La₂S₃ (#11) was studied in ML-r2SCAN, where its vibrational free energy (298 K) equals -23 meV/atom. K2CuAs (Cmcm) was studied in ML-r2SCAN+rVV10, where its vibrational free energy (298 K) equals -50 meV/atom. Within ML-r2SCAN, GeNb₄Se₈ (#216) is found to have a vibrational free energy (298 K) of -21 meV/atom. Within ML-r2SCAN+U, Sr₆ReIn(BO₃)₆ (#2) is found to have a vibrational free energy (298 K) of 60 meV/atom. YCrWO₆ (#163) was studied in ML-r2SCAN+U, where its vibrational free energy (298 K) equals 46 meV/atom. Within ML-r2SCAN, In₁₀Si₆C (#38) is found to have a vibrational free energy (298 K) of -31 meV/atom. BaSiRuO₅ (#15) was studied in ML-r2SCAN, where its vibrational free energy (298 K) equals 50 meV/atom. ordered Hg₀.₅Zn₀.₅Se (#156) was studied in ML-r2SCAN+rVV10, where its vibrational free energy (298 K) equals -57 meV/atom. CuTe (C2/m) was studied in ML-r2SCAN+rVV10, where its vibrational free energy (298 K) equals -52 meV/atom. PdSnSeS₃ (#31) was studied in ML-r2SCAN+rVV10, where its vibrational free energy (298 K) equals -8 meV/atom. BaIrAl₂ (#63) was studied in ML-r2SCAN, where its vibrational free energy (298 K) equals -26 meV/atom. Within ML-r2SCAN+U, SnPdW₂N₂O₁₂ (#2) is found to have a vibrational free energy (298 K) of 55 meV/atom. Within ML-r2SCAN+rVV10, AgSc5Se8 (F-43m) is found to have a vibrational free energy (298 K) of -29 meV/atom. Within ML-r2SCAN+rVV10, CuHg₃Be₃AlTe₈ (#81) is found to have a vibrational free energy (298 K) of -37 meV/atom. Ba₂FeGaO₆ (#123) was studied in ML-r2SCAN+U, where its vibrational free energy (298 K) equals 17 meV/atom. Within ML-r2SCAN, AuInCr₄S₈ (#216) is found to have a vibrational free energy (298 K) of 4 meV/atom. Within ML-r2SCAN, LaYV2O8 (I-4m2) is found to have a vibrational free energy (298 K) of 41 meV/atom. Within ML-r2SCAN+U, Co₂Pd₂O₇ (#227) is found to have a vibrational free energy (298 K) of 46 meV/atom. Within ML-r2SCAN, NiCoAs (#62) is found to have a vibrational free energy (298 K) of -8 meV/atom. Pt₂In (#62) was studied in ML-r2SCAN, where its vibrational free energy (298 K) equals -55 meV/atom. Within ML-r2SCAN, AlC3O2 (P63/mmc) is found to have a vibrational free energy (298 K) of 111 meV/atom. Mg2SnSe3 (P-3m1) was studied in ML-r2SCAN+rVV10, where its vibrational free energy (298 K) equals -40 meV/atom. Within ML-r2SCAN+rVV10, MgHg₂ZnS₄ (#121) is found to have a vibrational free energy (298 K) of -27 meV/atom. Ba₆CrCoSb₈O₆ (#2) was studied in ML-r2SCAN, where its vibrational free energy (298 K) equals -32 meV/atom. BaPd₁₂B₆ (#166) was studied in ML-r2SCAN, where its vibrational free energy (298 K) equals -2 meV/atom. Within ML-r2SCAN+rVV10, TaCuPtS₄ (#74) is found to have a vibrational free energy (298 K) of -3 meV/atom. Mn2HfAl (Fm-3m) was studied in ML-r2SCAN, where its vibrational free energy (298 K) equals -15 meV/atom. Within ML-r2SCAN, SiC9 (Pnnm) is found to have a vibrational free energy (298 K) of 140 meV/atom. C4H14F5N2Sc (Ibam) was studied in ML-r2SCAN+rVV10, where its vibrational free energy (298 K) equals 191 meV/atom. Within ML-r2SCAN, SrPt₂ (#83) is found to have a vibrational free energy (298 K) of -55 meV/atom. Zn₂HfO₄ (#61) was studied in ML-r2SCAN, where its vibrational free energy (298 K) equals 28 meV/atom. CaZr(SeO₄)₃ (#161) was studied in ML-r2SCAN, where its vibrational free energy (298 K) equals 39 meV/atom.